{"compound": "film of cubic Sc3InN(110) on tetragonal tin dioxide (110), lattice match 3", "method": "ML-r2SCAN+rVV10", "shortest distance across [Å]": 1.99}
{"compound": "film of cubic indium phosphide (110) on monoclinic strontium dialuminate (100)", "method": "ML-r2SCAN+rVV10", "shortest distance across [Å]": 2.15}
{"compound": "film of cubic strontium sulfide (100) on cubic YIr2(111)", "method": "ML-r2SCAN+rVV10", "shortest distance across [Å]": 2.48}
{"compound": "film of cubic rubidium fluoride (100) on tetragonal germanium dioxide (100)", "method": "ML-r2SCAN+rVV10", "shortest distance across [Å]": 3.03}
{"compound": "Fd-3m LaNi2(111) on P-3m1 CaMg2Bi2(0001)", "method": "ML-r2SCAN+rVV10", "shortest distance across [Å]": 2.53}
{"compound": "film of monoclinic strontium metasilicate (11-1) on cubic Co2MnSn(111)", "method": "ML-r2SCAN+rVV10", "shortest distance across [Å]": 1.90}
{"compound": "film of cubic praseodymium dihydride (110) on rhombohedral gallium germanium telluride (0001)", "method": "ML-r2SCAN+rVV10", "shortest distance across [Å]": 3.19}
{"compound": "film of cubic platinum diphosphide (110) on cubic ScPtSb(110)", "method": "ML-r2SCAN+rVV10", "shortest distance across [Å]": 2.45}
{"compound": "film of cubic ScNiBi(110) on orthorhombic germanium selenide (100)", "method": "ML-r2SCAN+rVV10", "shortest distance across [Å]": 2.35}
{"compound": "I4/mcm TlInSe2(211) on P-3m1 BaMg2As2(0001)", "method": "ML-r2SCAN+rVV10", "shortest distance across [Å]": 2.62}
{"compound": "film of orthorhombic Pb2OClF(001) on orthorhombic barium zinc oxysulfide (010)", "method": "ML-r2SCAN+rVV10", "shortest distance across [Å]": 2.54}
{"compound": "film of hexagonal Y5Si3(10-10) on trigonal CaMg2As2(0001)", "method": "ML-r2SCAN+rVV10", "shortest distance across [Å]": 2.66}
{"compound": "film of cubic thorium mononitride (100) on cubic silver(111)", "method": "ML-r2SCAN+rVV10", "shortest distance across [Å]": 2.98}
{"compound": "film of titanium dioxide (101) (I41/amd) on orthorhombic V3B4(001)", "method": "ML-r2SCAN+rVV10", "shortest distance across [Å]": 1.82}
{"compound": "film of cubic tantalum(110) on orthorhombic YGe3(021)", "method": "ML-r2SCAN+rVV10", "shortest distance across [Å]": 2.56}
{"compound": "film of hexagonal LaZn5(0001) on cubic cadmium oxide (100)", "method": "ML-r2SCAN+rVV10", "shortest distance across [Å]": 2.04}